Rough figures, taken from calculations and perturbed at random

crystal	space group	system	functional	E_b (positive if bound) for Ti_Hf^{0} + O_i^{2-} -> (Ti_Hf–O_i)^{2-} [eV]
HfO2	Pca21	Ti on Hf's site next to interstitial O	approximate HSE06 hybrid DFT	0.37